Machine-learning estimates, not calculations

{"formula": "4H-SiC", "case": "complex of N at a C site and Te replacing a C atom", "xc": "surrogate HSE06", "binding energy (positive if they attract) (N_C(+1) + Te_C(+2) → N_C–Te_C(+3)) [eV]": -0.7}
{"formula": "2H-MoS2", "case": "N on S's site next to Sb on Mo's site", "xc": "estimated HSE06", "binding energy of the neutral pair [eV]": 0.38}
{"formula": "h-BN", "sg": "P63/mmc", "case": "Be-on-B substitution directly beside substitutional Sr on the B site", "xc": "surrogate HSE06", "binding energy (positive if they attract) (Be_B(-1) + Sr_B(0) → Be_B–Sr_B(-1)) [eV]": 0.79}
{"formula": "crystalline InGaZnO4, with Ga and Zn ordered in rows", "case": "one Zn atom in place of a host O atom next to La on the Ga sublattice", "xc": "estimated HSE06", "remark": "shallow levels aren't counted", "E(-1/-2) − E_VBM [eV]": 2.9}
{"formula": "wurtzite AlN", "case": "Ag on Al's site next to Cd on Al's site", "xc": "estimated HSE06", "remark": "shallow levels aren't counted", "thermodynamic charge transition level (+1/0) from the valence band [eV]": 0.33}
{"formula": "In0.5Ga0.5As, with In and Ga in alternate (001) planes (the real alloy is mostly random)", "case": "single Cr interstitial paired with the Be-on-Ga substitution at nearest-neighbour distance", "xc": "ML-HSE06", "binding energy in the neutral charge state [eV]": 1.18}
{"formula": "GeO2", "case": "C_O-V_O pair [-2], rutile", "xc": "ML-r2SCAN", "energy barrier for diffusion (excluding formation) [eV]": 4.05}
{"formula": "anatase TiO2", "case": "Mg on Ti's site next to Ni on Ti's site", "xc": "estimated HSE06", "remark": "shallow levels aren't counted", "charge transition level (+1/0) below the conduction band minimum [eV]": 2.85}